Approximate values from a learned model for real and hypothetical materials (not calculations)

crystal  symmetry  system  functional  remark  transition level ε(+1/0) measured from the VBM [eV]
HfTi3Nb3Al9O26  Pna21  Mg on Hf's site  ML-r²SCAN with HSE06 band edges  further charges may be stable  0.41